Approximate values from a learned model for real and hypothetical materials.

We ran ML-r2SCAN on a (0 0 1) slab of NiCuGaGe (Pmc2₁) and found that its surface energy is 1.17 J/m².

When the (10-1) surface of CrSrF6 (P21/m) is calculated with ML-r2SCAN+U, the surface energy is 0.31 J/m².

We ran ML-r2SCAN+rVV10 on a (0001) slab of PbRe₂O₆ (R3̄m) and found that its surface energy is 0.62 J/m².

When a (1 1 3) slab of SrYb₄Pd₁₅ (P4/mmm) is calculated with ML-r2SCAN, the surface energy is 1.32 J/m².

We ran ML-r2SCAN on a (0 1 0) slab of Na₃Sr₅Br₄Ge₄O₂₄ (Cm) and found that its surface energy is 0.69 J/m².

We ran ML-r2SCAN on the (310) surface of In2Se5 (I4/m) and found that its surface energy is 0.23 J/m².

When a (2 0 1̄) slab of MgIn₉Cu₂Ni₂Pd₂ (Cm) is calculated with ML-r2SCAN, the surface energy is 0.91 J/m².

When a (1 0 1) slab of Hf₅IrAl₂ (I4/mcm) is calculated with ML-RPBE, the surface energy is 1.68 J/m².